Output of a DFT surrogate for real and hypothetical materials (not first-principles results):

compound & symmetry & functional & estimated band gap with spin-orbit coupling [eV] \\
\hline
La(SH)2Br & P1 & ML-HSE & 3.7 \\
Pb3SnSe4 & Pmm2 & ML-HSE & 0.3 \\
BaAuSn3 & I4mm & ML-r²SCAN & 0.0 \\
RbAcS2 & I41/amd & ML-HSE & 3.6 \\
Ba5Cr2Cu5Pt3S15 & P-1 & ML-HSE & 0.8 \\
SnGeSbP & P4mm & ML-r²SCAN & 0.0 \\
CdZr(YO3)2 & R-3 & ML-r²SCAN & 4.0 \\
Al5Hf2Pd & Fmm2 & ML-r²SCAN & 0.0 \\
Na3LiTi2S6 & C2/m & ML-HSE & 1.8 \\
Y6PdBi2 & P-62m & ML-r2SCAN+rVV10 & 0.0 \\
ScTa7O19 & P-6c2 & ML-r2SCANh & 4.4 \\
Ra2MnH6 & Fm-3m & ML-r²SCAN & 0.1 \\
LaThCN & P4/nmm & ML-r²SCAN & 0.0 \\
RaY2CoS5 & I4/mcm & ML-r²SCAN & 1.0 \\
In6W & R-3 & ML-r²SCAN & 0.0 \\
Pd2HfSn & P4/mmm & ML-r²SCAN & 0.0 \\